Predictions of a model fitted to DFT for materials that may not exist (not simulated directly)

Within ML-DFT (r2SCAN), Be1 O1 P1 Sm1 [R-3m] is found to have an electronic polarizability of 10.2 Å³ per formula unit.
Within ML-r2SCAN+U, Ni9 O32 Sr1 Zn7 Zr7 [P1] is found to have a maximum on-site magnetic moment of 1.71 μB.
a Ge3N4 (10-10)/InS (010) heterostructure, fit 4 was studied in ML-r2SCAN+rVV10 with HSE06 band edges, where its conduction-band edge of Ge3N4 above that of InS equals 1.04 eV.
Within ML-DFT (r2SCAN), Au2 Cu1 P1 S4 [P1] is found to have a thin-film piezo coefficient e31f (max.) of 0.307 C/m².
Co1 Cu5 [Cmmm] was studied in ML-DFT (r2SCAN), where its minimum Drude plasma frequency over polarization directions equals 5.34 eV.
At4 Ba3 H8 Sc1 [P2_1/c] was studied in ML-r2SCAN shifted to the HSE06 gap + spin-orbit coupling, where its RI (long-wavelength limit) equals 2.16.
Al13 Ni3 [R3c] was studied in ML-DFT (r2SCAN), where its elastic modulus c12 equals 77 GPa.
Mn1 Rb1 Se3 Yb1 [Cmcm] was studied in ML-r2SCAN+rVV10, where its transport spin polarization Pt equals 97 %.
Ga1 Pr1 Te2 [P2_1/m] was studied in ML-r2SCAN+rVV10 and r2SCAN, where its electron polaron effective mass equals 0.370 m_0.
Within ML-r2SCAN+rVV10 and r2SCAN, Se1 Te2 Zn3 [Cc] is found to have a maximum longitudinal piezoelectric strain constant of 0.4 pC/N.
Within ML-r2SCAN+rVV10, In4 S1 Te2 [P6/m] (temp. 300 K) is found to have a lattice thermal conductivity of 0.57 W/(m K).
Cd1 Cl4 K1 Li1 [P2_1/m] was studied in ML-r2SCAN+rVV10 shifted to the HSE06 gap, where its E_onset (direct absorption, α = 1/μm) equals 5.41 eV.